FeNi₂Ir₂ (space group R3̄m, No. 166), (101̄1) surface plane by ML-DFT-r2SCAN → workfunction 4.79 eV
amorphous Na43Si35Ta22 oxide by ML-r²SCAN+rVV10 (remark: a learned potential made the glass) → energy of formation from the elements -2.76 eV atom⁻¹
Mg3InAs5Se6S6 (space group P1) by ML-r²SCANh → predicted VBM–CBM gap 2.01 eV
non-crystalline Si₀.₇Ta₀.₂₂Al₀.₀₈O₂.₀₇ by ML-DFT-HSE06 (remark: a learned potential made the glass) → predicted bandgap with tail states 5.11 eV
Y₉Al₅Bi₂SeS₂₃ (space group F4̄3m, No. 216) by ML-DFT-r2SCAN → G 26.1 GPa
a-Y₂O₃ deposited on monolayer WSe₂ by ML-r²SCAN with hybrid band edges (remark: a learned potential made the glass; this method failed a lab check) → conduction-band offset ΔE_c (insulator relative to the semiconductor) 2.63 eV
Lu₃Au₄ (space group R3̄, No. 148), (112̄0) surface plane by ML-r²SCAN+rVV10 → workfunction 3.99 eV
amorphous Ta43Ti31La26 oxide by ML-r²SCAN+rVV10 (remark: a learned potential made the glass) → E 94 GPa
HfN/Si (110) interface, with S segregated at the interface by ML-DFT-r2SCAN → interface energy 0.93 J/m²
NaGe₃P₃ (space group Pm, No. 6) by ML-r²SCAN+rVV10 → directionally averaged lattice thermal conductivity κ_l at 300 K for a monoisotopic composition (Peierls–Boltzmann equation, r2SCAN) 4.4 W/(m·K)
ordered K₂Mg₀.₇₅Cd₂.₂₅TeS₃ (space group Pc, No. 7) by ML-r²SCAN+rVV10 → G 12.9 GPa
Hf₂Nb₉Tc (space group Pmm2, No. 25) by ML-DFT-r2SCAN → predicted VBM–CBM gap 0.00 eV
Ir (111)/MgF₂ (100) by ML-r²SCAN+rVV10 with HSE06 band edges → n-type Schottky barrier height 3.50 eV
Mg9ZnIn2 (space group Pbca), In migration by the vacancy mechanism, path: the easiest by ML-r²SCAN on a learned potential's paths → migration energy 1.07 eV
cadmium gallium telluride (space group I4̄, No. 82), antisite tellurium on the cadmium sublattice by ML-DFT-HSE06 (remark: further charges may be stable) → acceptor ionization energy (0/1-) 1.35 eV
Ti₂CoPt (space group Pmmm, No. 47) by ML-DFT-r2SCAN → Drude plasma frequency 3.90 eV
Mn₂HfSe₄ (space group P2/c, No. 13) by ML-r²SCAN+rVV10 → effective mass of a hole (m*_h) 0.61 m0
Ba2CaSnSe4 (space group P2/m), neutral Ca vacancy, Ca-rich by ML-r²SCAN+rVV10 → ΔE_f 6.01 eV
SrCa₂MnSe₄ (space group P2/m, No. 10) by ML-r²SCAN and r²SCAN+rVV10 → ε_s 15.4
junction between AlGaSb (Al fraction 0.3125) and ZnCdSe (Zn fraction 0.875), pseudomorphic on InP(001) by ML-HSE06 with spin–orbit coupling (remark: this method failed a lab check) → valence band lineup (first layer measured from the second layer) 1.54 eV
Ni (111)/RuB₂ (110) by ML-r²SCAN+rVV10 (remark: this method failed a lab check) → interfacial cleavage energy 4.37 J/m²
TiSi₂ (021) (Cmcm)/BaSrTi₂O₆ (110) [perovskite (100)] interface by ML-r²SCAN+rVV10 with HSE06 band edges (remark: this method failed a lab check) → n-type Schottky barrier height 0.24 eV
face-centered cubic platinum, isolated Ti impurity by ML-DFT-r2SCAN → heat of solution ΔH_sol from the pure element -4.15 eV
zirconium (space group P6₃/mmc, No. 194), isolated S impurity by ML-DFT-r2SCAN → heat of solution ΔH_sol from the pure element -1.31 eV
stack of two AsGaBr monolayers by ML-r²SCAN+rVV10 (remark: this method failed a lab check) → reversible work of separation per unit interface area 0.220 J/m²
CuPd (110)/LiCl (001) by ML-r²SCAN+rVV10 with HSE06 band edges → n-type Schottky barrier height 4.14 eV
Ba₂NbN₃ (space group Cmce, No. 64) by ML-DFT-r2SCAN → G 29.7 GPa
NaNi₆Mo₁₆TcO₅₆ (space group P1, No. 1) by ML-DFT-r2SCAN → E_form -1.92 eV atom⁻¹
antimony selenobromide (space group P2₁/c, No. 14) by ML-r²SCAN+rVV10 → E_form -0.48 eV atom⁻¹
stack of two NbCdTe₅ monolayers by ML-r²SCAN+rVV10 (remark: this method failed a lab check) → reversible work of separation per unit interface area 0.353 J/m²
lithium thiogallate (space group R3̄m, No. 166), (0001) surface plane, from the bulk band edges by ML-DFT-HSE06 → ionisation energy 4.91 eV
Sr₂PbSnTe₄ (space group R3̄m, No. 166) by ML-DFT-HSE06 → predicted VBM–CBM gap 1.73 eV